Rough figures, taken from calculations and perturbed at random

Formula  Case  Theory  ε(−/0) − Ev [eV]
2H-aluminum nitride  Si(Al)–Y(Al) pair  approximate HSE06  5.16